Surrogate-model predictions

Ba (110)/Sr-terminated cubic perovskite-type SrMoO$_{3}$ (001) stack by ML-estimated r2SCAN+rVV10 (remark: this method has passed no lab check, and failed one on pairs that react) => separation work 0.85 J/m²
P6222 NbGe2(10-11) on P6/mmm YGa2(11-20) by ML-estimated r2SCAN+rVV10 => ideal work of separation (W$_{sep}$) 2.36 J/m²
hexagonal Hf$_{5}$Si$_{3}$ (10$\bar{1}$0) on a fcc Pd (100) substrate by ML-estimated r2SCAN+rVV10 => ideal work of separation (W$_{sep}$) 5.25 J/m²
tetragonal Ga$_{2}$AsP (100) [zincblende (110)] on a tetragonal SnO$_{2}$ (100) substrate by ML-estimated r2SCAN+rVV10 => ideal work of separation (W$_{sep}$) 1.09 J/m²
Im-3m Fe(110) on Cmcm KCuO2(010) by ML-estimated r2SCAN+rVV10 (remark: this method failed a lab check: work of separation) => ideal work of separation (W$_{sep}$) 0.36 J/m²
tetragonal Cu$_{2}$CdSnS$_{4}$ (103) on a stannite Ag$_{2}$ZnSnS$_{4}$ (103) substrate by ML-estimated r2SCAN+rVV10 => ideal work of separation (W$_{sep}$) 1.02 J/m²
WC-type ZrTe (10$\bar{1}$0) on a trigonal Ho$_{2}$O$_{2}$Se (01$\bar{1}$1) substrate by ML-estimated r2SCAN+rVV10 (remark: this method failed a lab check: work of separation) => ideal work of separation (W$_{sep}$) 0.42 J/m²
I4/mcm W5Si3(101) on Pnma ZrGe(010) by ML-estimated r2SCAN+rVV10 => ideal work of separation (W$_{sep}$) 3.28 J/m²
WC-type MoP (10$\bar{1}$1) on a rock-salt LiI (110) substrate by ML-estimated r2SCAN+rVV10 (remark: this method failed a lab check: work of separation) => ideal work of separation (W$_{sep}$) 0.91 J/m²
cubic VH$_{2}$ (110) on a cubic LaSe (100) substrate by ML-estimated r2SCAN+rVV10 => ideal work of separation (W$_{sep}$) 1.84 J/m²
hexagonal MgB$_{2}$ (10$\bar{1}$1) on a L21 Co$_{2}$FeAl (100) substrate by ML-estimated r2SCAN+rVV10 => ideal work of separation (W$_{sep}$) 4.23 J/m²
β′-NbRu (101) on a cubic LaZn (111) substrate by ML-estimated r2SCAN+rVV10 => ideal work of separation (W$_{sep}$) 2.94 J/m²